ML-r2SCAN predicts that the (10$\bar{1}$0) facet of Ca-Co-In compound CaCo$_{2}$In$_{9}$ (No. 191) has a surface energy γ of 0.72 J/m².
ML-r2SCAN predicts that a (10$\bar{1}$7)-oriented Ta$_{3}$K$_{4}$AsO$_{12}$ surface (No. 166) has a surface energy γ of 0.86 J/m².
ML-r²SCAN+rVV10 predicts that the (10$\bar{1}$) facet of lead selenide PbSe$_{3}$ (No. 11) has a surface energy γ of 0.24 J/m².
ML-r²SCAN+rVV10 gives the (100) facet of copper scandium selenide CuScSe$_{2}$ (No. 10) a surface energy γ of 0.52 J/m².
ML-r²SCAN+rVV10 gives a (10$\bar{1}$)-oriented HfTeSe surface (No. 11) a surface energy γ of 0.33 J/m².
ML-r2SCAN gives the (011) surface of Ti3BiO7 (Cmcm) a surface energy γ of 0.59 J/m².
ML-r²SCAN+rVV10 gives the (111) facet of indium iridium fluoride InIrF$_{6}$ (No. 12) a surface energy γ of 0.86 J/m².
ML-r2SCAN predicts that a (211)-oriented Suzuki phase CdNa$_{6}$Cl$_{8}$ surface has a surface energy γ of 0.35 J/m².
ML-r2SCAN gives the (210) facet of tantalum nickel boride TaNiB$_{2}$ (No. 62) a surface energy γ of 2.80 J/m².
ML-r2SCAN predicts that the (11$\bar{1}$) facet of terbium chromium selenide Tb$_{2}$Cr$_{3}$Se$_{12}$ (No. 12) has a surface energy γ of 0.32 J/m².
ML-r²SCAN+U gives the (001) surface of La5Sc2H12 (P-1) a surface energy γ of 0.79 J/m².
ML-r2SCAN gives the (11$\bar{2}$) facet of magnesium mercury oxide Mg$_{5}$HgO$_{6}$ (No. 12) a surface energy γ of 0.84 J/m².
ML-r2SCAN gives the (3-2-12) surface of Li8Mg2ZrSeO7 (R-3) a surface energy γ of 0.73 J/m².
ML-r2SCAN predicts that a (11$\bar{2}$0)-oriented Au$_{2}$Nb$_{15}$Mg$_{3}$Ca$_{4}$Sr$_{3}$ surface (No. 160) has a surface energy γ of 1.09 J/m².
ML-r2SCAN predicts that the (001) surface of Zr18Ti4Sn2S33 (I4/mcm) has a surface energy γ of 0.32 J/m².
ML-r²SCAN+rVV10 predicts that the (001) facet of RhBr$_{3}$ (rhodium tribromide) (No. 12) has a surface energy γ of 0.13 J/m².
ML-r²SCAN+rVV10 predicts that the (210) facet of Sb$_{2}$S$_{3}$ (antimony(III) sulfide) (No. 62) has a surface energy γ of 0.27 J/m².
ML-r2SCAN predicts that a (1$\bar{1}$0)-oriented ordered YIn$_{0.125}$Al$_{0.875}$O$_{3}$ surface (No. 2) has a surface energy γ of 1.60 J/m².
ML-r2SCAN predicts that the (041) facet of Sr$_{2}$P$_{2}$O$_{7}$ (strontium diphosphate) (No. 36) has a surface energy γ of 0.63 J/m².
ML-r2SCAN predicts that the (105) surface of Mg5SiSb (P4/mmm) has a surface energy γ of 0.56 J/m².
ML-r²SCAN+rVV10 gives a (101)-oriented Si$_{4}$Se$_{2}$F$_{12}$ surface (No. 14) a surface energy γ of 0.12 J/m².
ML-r²SCAN+rVV10 gives a (10$\bar{1}$2)-oriented KB$_{5}$C surface (No. 144) a surface energy γ of 1.90 J/m².
ML-r2SCAN predicts that a (21$\bar{3}$0)-oriented Hf$_{9}$Te$_{4}$S surface (No. 194) has a surface energy γ of 1.25 J/m².
ML-r²SCAN+U+rVV10 gives a (001)-oriented TeS$_{2}$O$_{8}$ surface (No. 15) a surface energy γ of 0.20 J/m².
ML-r²SCAN+rVV10 predicts that the (40$\bar{1}$) facet of yttrium nitride YN$_{2}$ (No. 12) has a surface energy γ of 1.17 J/m².
ML-r2SCAN predicts that the (110) facet of Mg-Pt compound Mg$_{32}$Pt$_{17}$ (No. 115) has a surface energy γ of 1.09 J/m².
ML-r2SCAN gives the (010) surface of BaSrSi2O6 (Cmcm) a surface energy γ of 0.74 J/m².
ML-r2SCAN predicts that the (211) facet of Nb-Sc compound Nb$_{3}$Sc (No. 223) has a surface energy γ of 1.89 J/m².
ML-r2SCAN gives the (010) facet of nickel platinum arsenide NiPt$_{2}$As$_{2}$ (No. 62) a surface energy γ of 0.80 J/m².
ML-r2SCAN predicts that a (102)-oriented Ac$_{2}$GeO$_{2}$ surface (No. 139) has a surface energy γ of 0.68 J/m².
ML-r2SCAN predicts that the (1$\bar{1}$2) facet of strontium lanthanum oxide Sr$_{5}$LaO$_{6}$ (No. 12) has a surface energy γ of 0.57 J/m².
ML-r2SCAN predicts that a (001)-oriented TcFeY$_{7}$Si$_{7}$O$_{28}$ surface (No. 1) has a surface energy γ of 1.13 J/m².